crystal	space group	functional	photon energy at which the direct absorption coefficient reaches 1 μm⁻¹ [eV]
C7H7BrOS	P2_12_12_1	ML-r²SCAN+rVV10 shifted to the HSE06 gap	4.55
GaCr3O9	P-4m2	ML-r²SCAN+U shifted to the HSE06 gap	2.98
C6H8FeN10O2	Aea2	ML-r²SCAN+rVV10 shifted to the HSE06 gap	2.79
C9H6N12S4Ca4	R3m	ML-r²SCAN+rVV10 shifted to the HSE06 gap	4.95